Estimated by a model fitted to DFT

Within ML-predicted r²SCAN+rVV10, P63/mmc Ru(10-11) on Fm-3m ZrC(100) is found to have a work of separation per unit area of 3.39 J m⁻².
Within ML-predicted r²SCAN+rVV10, P-62m Pt2Ge(10-10) on C2/c Nb2O5(001) (remark: this method failed a lab check: work of separation) is found to have a work of separation per unit area of 0.74 J m⁻².
Cmcm VB(010) on Pmn21 Cu2CdSiS4(010) was studied in ML-predicted r²SCAN+rVV10 (remark: this method failed a lab check: work of separation), where its work of separation per unit area equals 2.22 J m⁻².
AlB₂ (10-12) [P6/mmm] on a Nb₂C (100) [Pnma] substrate was studied in ML-predicted r²SCAN+rVV10, where its work of separation per unit area equals 3.7 J m⁻².
Within ML-predicted r²SCAN+rVV10, FePd (001) [P4/mmm] on a SrMoO₄ (001) [I4₁/a] substrate (remark: this method failed a lab check: work of separation) is found to have a work of separation per unit area of 1.45 J m⁻².
Within ML-predicted r²SCAN+rVV10, P63/mmc BN(0001) on C2/c LaNbO4(110) is found to have a work of separation per unit area of 0.38 J m⁻².
Within ML-predicted r²SCAN+rVV10, V (110)/Mo₂C (101) (remark: this method has passed no lab check, and failed one on pairs that react) is found to have an interface separation energy of 5.13 J m⁻².
Within ML-predicted r²SCAN+rVV10, Ag (110) [Fm-3m] on a K₂SnCl₆ (110) [Fm-3m] substrate (remark: this method failed a lab check: work of separation) is found to have a work of separation per unit area of 0.78 J m⁻².
Ni₂B (101) [I4/mcm] on an In₂Ge₂O₇ (010) [C2/m] substrate was studied in ML-predicted r²SCAN+rVV10 (remark: this method failed a lab check: work of separation), where its work of separation per unit area equals 1.81 J m⁻².
I4/mcm CuAl2(101) on Pm-3m NbRh3(100) was studied in ML-predicted r²SCAN+rVV10, where its work of separation per unit area equals 4.62 J m⁻².
HfN (100) [Fm-3m] on an Y₃TaO₇ (010) [C222₁] substrate was studied in ML-predicted r²SCAN+rVV10 (remark: this method failed a lab check: work of separation), where its work of separation per unit area equals 1.32 J m⁻².
Pd (110) [Fm-3m] on a GdScO₃ (110) [Pnma] substrate was studied in ML-predicted r²SCAN+rVV10 (remark: this method failed a lab check: work of separation), where its work of separation per unit area equals 1.55 J m⁻².
Within ML-predicted r²SCAN+rVV10, ZrO₂ (111) [Fm-3m] on a GaN (111)A [F-43m] substrate is found to have a work of separation per unit area of 2.21 J m⁻².
Within ML-predicted r²SCAN+rVV10, Im-3m K(111) on P63/mmc Er(0001) is found to have a work of separation per unit area of 0.7 J m⁻².
Co₂FeAl (110) [Fm-3m] on a Ti₃AlN (100) [Pm-3m] substrate was studied in ML-predicted r²SCAN+rVV10, where its work of separation per unit area equals 3.71 J m⁻².
Ca(111) on PbF2(111) (fluorite structure) was studied in ML-predicted r²SCAN+rVV10 (remark: this method failed a lab check: a work of adhesion's change between two substrates), where its interface separation energy equals 1.06 J m⁻².